Estimates, from a fitted model

The ML-estimated thermal conductivity of BaPd3O4, for what it's worth, is 29 W/(m K).